Task: estimate the ML-r2SCAN+rVV10 result for Si–N glass (90 at.% Si and 10 at.% N, 2.433 g/cc) (remark: a learned potential made the glass).
Answer: ΔEf 0.1 eV per atom